Neural-network predictions for materials that may not exist (not simulated directly)

ML-r2SCAN meta-GGA run on MoB on a GaN(000-1) substrate finished: specific interfacial energy = 2.13 J/m^2
ML-r2SCAN+rVV10 with HSE06 band edges run on diarsenic trisulfide (As2S3) (P-1, #2), Ga-for-As substitution (GaAs) (remark: further charges may be stable) finished: (0/-) thermodynamic transition level above the valence band edge = 1.69 eV
ML-r2SCAN with hybrid band edges run on Ga2Si2O7 on a monolayer MoTe2 substrate (remark: a learned potential made the glass; this method failed a lab check) finished: conduction band offset (Ga2Si2O7 minus MoTe2) = 0.61 eV
ML-r2SCAN with HSE06 band edges run on ReO3 on a Si(111) substrate (remark: this method failed a lab check) finished: n-type Schottky barrier height = 0.55 eV